Estimated by a model fitted to DFT

1. rhombohedral LaAlO3, Ta on Al's site next to Y on Al's site: ML-estimated HSE06 binding energy for E_F pinned at the valence band's top -0.15 eV
2. zinc-blende GaAs, 1NN complex of a single Cd atom replacing Ga with Cl on the As sublattice: ML-predicted HSE06 reaction energy gain for Cd_Ga(-1) + Cl_As(+2) → Cd_Ga–Cl_As(+1) 1.08 eV
3. rutile TiO2 in P42/mnm, Li interstitial paired with N at a site normally held by O at nearest-neighbour distance: estimated HSE06 binding energy for N_O(+5) + Li_i(+1) → N_O–Li_i(+6) 0.09 eV
4. α-Ge, Te on Ge's site next to Te on Ge's site: estimated HSE06 charge-conserving binding energy for Te_Ge(+2) + Te_Ge(+2) + 2 e⁻ → Te_Ge–Te_Ge(+2) -0.13 eV